Q: What does ML-DFT (r2SCAN) give for MoNBr2 (Ama2)?
A: The hole mass is 2.6 m_e.

Task: estimate the ML-HSE06+SOC result for the Ga0.5In0.5As/Al0.625Ga0.375As0.75Sb0.25 heterojunction grown on InP(001) (remark: this method failed a lab check).
Answer: electron barrier from the first layer into the second 0.8 eV